# Predictions of a model fitted to DFT for real and hypothetical materials (not simulated directly)

We ran ML-r2SCAN and HSE06 on the lithium lanthanum osmium oxide LiLa₂OsO₆ in P2₁/c, no. 14 and found that its ionic permittivity is 17.4.